The gallium–ruthenium anti-site defect pair in RuGa2O5 in P21, monoclinic (charge: 0) was studied in ML-DFT-r2SCAN, where its E_f (close antisite pair) equals 0.11 eV. an InGaAs (In fraction 0.1875)/In0.3125Al0.5625Ga0.125P heterostructure, pseudomorphic on GaAs(001) was studied in ML-HSE06+SOC (remark: this method failed a lab check), where its valence band discontinuity ΔEv (positive if higher in In0.1875Ga0.8125As) equals 0.82 eV. a film of body-centered tetragonal In (110) on chalcopyrite AgGaTe2 (101) was studied in ML-r²SCAN+rVV10 with HSE06 band edges (remark: this method failed a lab check), where its Schottky barrier Φn equals 0.52 eV. PtSe3Sb3 in P1, triclinic was studied in ML-DFT-r2SCAN, where its bulk modulus equals 36.2 GPa. Within ML-r²SCAN+rVV10, amorphous Al19Sb20In5Se56 (remark: a learned potential made the glass) is found to have a formation energy relative to the pure elements of -0.55 eV per atom. Rb6Ba3Ge6Mo8O42 in Pmma, orthorhombic was studied in ML-DFT-HSE06, where its high-frequency dielectric constant equals 3.16. RuTcBaO5(100) in C2, monoclinic was studied in ML-DFT-r2SCAN, where its ionization energy equals 3.40 eV. Within ML-HSE06 on a learned potential's paths, K interstitial migration in ScKSeS in R3m, rhombohedral (ion charge: 2, path: the easiest) is found to have a migration barrier of 0.29 eV.